TlIn$_3$Cr$_2$Sb$_2$O$_{12}$ (space group Pn$\bar{3}$); ML-HSE06; estimated band gap: 2.52 eV
Nd$_{10}$S$_{19}$ (space group P4$_2$/n), (211) surface; ML-r²SCAN; adsorption energy of H by r2SCAN: -0.13 eV
AuGaP (space group F$\bar{4}$3m), (111) surface; ML-RPBE; adsorption energy of O by RPBE: 0.32 eV
Th$_{10}$Hf$_5$TiO$_{32}$ (space group P2); ML-HSE06; estimated band gap: 5.19 eV
C13H12ClNO2 (space group P-1); ML-r²SCAN; mean lattice thermal conductivity with one isotope of each element at 300 K by the Boltzmann equation in r2SCAN: 1.53 W/(m K)
SrCaSiO4 (space group P-1); ML-HSE06; formation energy: -3.13 eV/atom
YGaO$_2$Se (space group Cmc2$_1$), Ba dopant on an Y site (BaY); ML-HSE06 (remark: further charges may be stable); transition level above valence band (0/-1): 0.28 eV
ZnTa2O6 (space group C2); ML-r²SCAN, quasi-harmonic to first order; mean linear thermal expansion at 300 K by r2SCAN: 5.2 10⁻⁶/K
pentamolybdenum trisilicide (space group I4/mcm), vacancy-mediated Mo self-diffusion, path: the easiest; ML-r²SCAN on a learned potential's paths; migration barrier: 1.98 eV
K8Na8Bi7AlCl40 (space group P-1), (112)-oriented surface; ML-r²SCAN; ionization energy: 6.88 eV
FrAcUO5 (space group C2/c); ML-r²SCAN; formation energy: -3.22 eV/atom
AgAlSe$_2$ (101) [I$\bar{4}$2d] on SiGe (110) [F$\bar{4}$3m]; ML-r²SCAN+rVV10 with HSE06 band edges; valence offset (film less substrate): -1.24 eV
CaZrN$_2$ (space group R$\bar{3}$m); ML-r²SCAN (remark: without LO-TO splitting); highest zone-center phonon frequency: 609 cm-1
Al$_{0.25}$Ga$_{0.75}$As$_{0.8125}$Sb$_{0.1875}$/GaP heterostructure (substrate: AlAs(001)); ML-HSE06 with spin–orbit coupling (remark: this method failed a lab check); hole barrier from the first layer into the second: 0.42 eV
orthorhombic gadolinium scandate, (101) surface, from the bulk band edges; ML-HSE06; ionization energy: 6.13 eV
CaB$_2$Te$_4$ (space group Pna2$_1$), (110) surface; ML-r²SCAN; ionization energy: 5.16 eV
ZrSiO4 (space group I41/a), Zn on Si's site, in the growth that favours it most; ML-r²SCAN with HSE06 band edges (remark: further charges may be stable); formation energy with Fermi level in mid gap: 0.87 eV
Ca12Ni5Ga (space group Immm); ML-r²SCAN; estimated band gap: 0.00 eV
CaS (100) [Fm$\bar{3}$m]/AgScSe$_2$ (10$\bar{1}$2) [P$\bar{3}$m1] interface, lattice match 2; ML-r²SCAN+rVV10 (remark: this method failed a lab check); work of separation: 0.73 J/m²
LiBeTiF$_7$ (space group P2$_1$/c); ML-r²SCAN+U; estimated band gap: 5.07 eV
crystalline Sc3TaN4 on amorphous HfO2 with 4.5 O/nm² between them; ML-r²SCAN (remark: a learned potential made the glass); unrelaxed work of separation: 5.18 J/m²
In$_{0.5}$Al$_{0.5}$As$_{0.5}$Sb$_{0.5}$/InAs heterostructure (substrate: InP(110)); ML-HSE06 with spin–orbit coupling (remark: this method failed a lab check); hole barrier from the first layer into the second: 0.19 eV
TaSe$_3$ (001) [P2$_1$/m]/HfO$_2$ (100) [P4$_2$/nmc] Schottky contact, lattice match 3; ML-r²SCAN+rVV10 with HSE06 band edges (remark: this method failed a lab check); electron barrier: 4.63 eV
Ba$_2$Nb$_2$O$_7$ (space group P$\bar{1}$), Zr dopant on a Nb site (ZrNb); an ML model of the study of a defect (r²SCAN, against HSE06's band edges, with one trapped carrier's self-interaction removed) (remark: further charges may be stable); defect's formation energy in mid-gap, under the growth that favours it: 0.32 eV
GaSb$_{0.4375}$As$_{0.5625}$/GaSb heterostructure (substrate: In$_{0.8125}$Ga$_{0.1875}$As(110)); ML-HSE06 with spin–orbit coupling (remark: this method failed a lab check); hole barrier from the first layer into the second: -0.32 eV
Si$_{0.6}$Ca$_{0.4}$O$_{1.6}$/GaN interface; ML-r²SCAN with hybrid band edges (remark: a learned potential made the glass; this method failed a lab check); electron barrier: 3.10 eV
Ca$_3$ZnO$_4$ (space group Cmmm); ML-r²SCAN; static dielectric constant: 30.3
In$_{0.1875}$Al$_{0.6875}$Ga$_{0.125}$N/Ga$_{0.9375}$In$_{0.0625}$N heterostructure (substrate: GaN(0001)); ML-HSE06 with spin–orbit coupling (remark: this method failed a lab check); electron barrier from the first layer into the second: -0.40 eV
Rh2Si on 3C-SiC(110); ML-r²SCAN; interface energy: 1.80 J/m²
ScWN$_2$ (space group R$\bar{3}$m); ML-r²SCAN; shear modulus: 164 GPa
Fe (110)/LaScO$_3$ (100) interface; ML-r²SCAN+rVV10 with HSE06 band edges; electron barrier: 1.88 eV
LiLaO$_2$ (space group P2$_1$/c); ML-r²SCAN; hole mass: 1.84 m_e